Calculated results with some random noise added

## zinc-blende InP (F-43m), Zn substituting for In and substitutional P on the In site side by side
approximate HSE06 results
energy of the 0/-1 transition above the valence band top: 1.37 eV

## wurtzite AlN, 1NN complex of the Mg-on-Al substitution with one Be atom in place of a host Al atom
approximate HSE06 results
+1/0 thermodynamic level (from VBM): 0.08 eV

## α-Al2O3, Cl in place of one O atom
approximate HSE06 results
remark: the host may rearrange around Cl_O(-1)
ε(+1/-1) − E_V: 7.75 eV

## cubic BN, N vacancy and C on the B sublattice side by side
approximate HSE06 results
remark: C_B–v_N can rearrange into a lower defect; v_N can rearrange into a lower defect
binding energy (positive if they attract) (Fermi level at the valence band's top): -0.92 eV

## rock-salt MgO, complex of Ga on the Mg sublattice and one Ga atom in place of a host Mg atom at nearest-neighbour separation
approximate HSE06 results
0/-2 level, VBM-referenced: 5.81 eV

## alpha-quartz SiO2, O interstitial beside substitutional Zr on the Si sublattice
approximate HSE06 results
binding energy (positive if they attract) (between neutral defects): 0.36 eV

## wurtzite GaN, Sc-on-Ga substitution directly beside a single Ca atom replacing Ga
approximate HSE06 results
fixed-charge binding energy for Ca_Ga(0) + Sc_Ga(0) → Ca_Ga–Sc_Ga(0): 0.12 eV

## β-Si3N4, Al_Si substitution next to a B atom occupying a Si site
approximate HSE06 results
charge-neutral pair binding energy: 0.96 eV

## Hf0.5Zr0.5O2 in hafnia's polar orthorhombic form, with Hf and Zr in alternate (001) planes, C replacing an O atom next to Ti replacing a Hf atom
approximate HSE06 results
remark: the host may rearrange around C_O–Ti_Hf(+6); C_O–Ti_Hf(+6) may not be converged; the host may rearrange around C_O–Ti_Hf(+4)
transition level above valence band (+6/+4): 2.14 eV

## polar orthorhombic HfO2, C_int in charge state +4
approximate r2SCAN results
rate-limiting migration barrier (along [0 0 1]): 0.74 eV

## β-Ga2O3, Be_Ga substitutional defect paired with the N_O substitutional defect at nearest-neighbour distance
approximate HSE06 results
remark: the host may rearrange around Be_Ga–N_O(+3)
energy gain upon Be_Ga(0) + N_O(+3) → Be_Ga–N_O(+3): 2.2 eV

## Mo (Im-3m), interstitial H, bcc
approximate r2SCAN results
migration barrier (in all three dimensions): 0.27 eV

## fcc Au, interstitial C atoms
approximate r2SCAN results
hopping barrier for long-range diffusion (in all three dimensions): 0.67 eV

## 4H-SiC, S on the C sublattice and a single S atom replacing C on neighbouring sites
approximate HSE06 results
defect-pair binding energy for S_C(+1) + S_C(+1) → S_C–S_C(+2): -0.03 eV

## diamond (C), nearest-neighbor pair of a vacancy on the C site and As on the C site
approximate HSE06 results
transition level above valence band (+1/0): 1.21 eV

## rhombohedral LaAlO3, complex of Mg replacing an Al atom and a vacancy on the Al site
approximate HSE06 results
remark: the host may rearrange around Mg_Al–v_Al(0)
transition level above valence band (0/-2): 1.34 eV